# Approximate values from a learned model for possibly hypothetical materials (not calculations)

a-Hf0.48Y0.29Ge0.23O1.855
functional: ML-r2SCAN
remark: a learned potential made the glass
zero-frequency dielectric constant: 16.3

a-Si0.85Y0.11Ti0.04O1.945
functional: ML-r2SCAN
remark: a learned potential made the glass
formation energy: -3.02 eV/atom